# Surrogate-model predictions for known or invented materials (not first-principles results)

crystal & symmetry & system & functional & ionisation energy [eV] \\
\hline
BaZnF₄ (barium zinc fluoride) & Cmc2₁ & (110) facet, from the bulk band edges & ML-HSE06 & 7.98 \\
AgCdF₆Ni & C2/c & (221̄) facet, from the bulk band edges & ML-HSE06 & 8.25 \\
Cs₂H₆Pt & Fm3̄m & (111) facet, from the bulk band edges & ML-HSE06 & 5.63 \\
Rb2PbGe & C2 & (20-1) surface, from the bulk band edges & ML-r²SCAN & 2.22 \\
Na2Hg(CO3)2 & R-3 & (10-10) surface, from the bulk band edges & ML-HSE06 & 7.10 \\
Gd₂O₃ (gadolinia) & C2/m & (203) facet, from the bulk band edges & ML-r²SCAN & 5.96 \\
AgCaS₃Sc & P2₁/m & (001) facet, from the bulk band edges & ML-HSE06 & 5.53 \\
Ca₂SnO₄ (calcium orthostannate) & Pnma & (121) facet, from the bulk band edges & ML-r²SCAN+rVV10 & 6.38 \\
Cd3(PO4)2 & P21/c & (10-1) surface, from the bulk band edges & ML-r²SCAN & 7.43 \\
CrO₆Pu & C2 & (403̄) facet, from the bulk band edges & ML-HSE06 & 8.97 \\
CaO₆RuScSr & P2₁ & (100) facet, from the bulk band edges & ML-r²SCAN & 5.59 \\
Rb4Ge9S9 & P-1 & (010) surface, from the bulk band edges & ML-r²SCAN & 4.03 \\
Lu₄O₅S₆Se₄Y₆ & C2/m & (001) facet, from the bulk band edges & ML-r²SCAN & 6.34 \\
Ca₂N₈Si₅ & Cc & (010) facet, from the bulk band edges & ML-r²SCAN & 5.27 \\
LuAlS3 & P-3m1 & (11-20) surface, from the bulk band edges & ML-HSE06 & 6.59 \\
Al₂Bi₂O₉Sc₂ & Pbam & (100) facet, from the bulk band edges & ML-r²SCAN & 4.95 \\